According to ML-r2SCAN meta-GGA, monoclinic B1 Ge1 Ni4 [P2<sub>1</sub>/m] has a bulk modulus of 209 GPa.
According to ML-r2SCAN meta-GGA, orthorhombic bismuth magnesium iridium oxide (BiMg<sub>2</sub>IrO<sub>8</sub>) [Cmmm] has a bulk modulus of 138 GPa.